Approximate values from a learned model for possibly hypothetical materials (not calculations).

We ran ML-DFT (r2SCAN) on rhombohedral VNi2 (space group R-3m, No. 166) and found that its optical absorption per unit volume of a small spherical particle in water between 700 and 1350 nm is 3.28 μm²/μm³.
We ran ML-DFT (r2SCAN) on rhombohedral Sc3Zr3TiO8 (space group R-3m, No. 166) and found that its optical absorption per unit volume of a small spherical particle in water between 700 and 1350 nm is 6.23 μm²/μm³.
When tetragonal ScNb4Pt5 (space group P4/mmm, No. 123) is calculated with ML-DFT (r2SCAN), the optical absorption per unit volume of a small spherical particle in water between 700 and 1350 nm is 3.78 μm²/μm³.
We ran ML-DFT (r2SCAN) on tetragonal LiCrRh6 (space group P4/mmm, No. 123) and found that its optical absorption per unit volume of a small spherical particle in water between 700 and 1350 nm is 2.00 μm²/μm³.